Estimates, from a fitted model

compound | ML-estimated volume per atom [Å³ per atom]
C4 F9 Na1 O3 S1 (P-1, triclinic): 13.35
P5.4As0.6H4O7Ba: 14.47
Dy1 H1 O4 S1: 12.32
Au2 Fe1 O4 Pb1: 14.74
B2 Ge1 Pd5 Sc2: 13.69
B6 Cl6 K1 O8 Se4: 19.10
As2 Ca1 F12: 14.36
Ce3 Hf1 Si5: 21.3
B3 Co8 Ge2: 9.97
Ho1 O3 Rh1: 11.29
DyRu2PC: 14.37
B4 C3 Co4 Er3 (I4/mmm, tetragonal): 11.14
P21/c C20H12N4O2Se2: 11.10
ZnNi3BrO6F: 12.07
RbScBr4O12: 16.24
NaGd(WO4)2: 12.81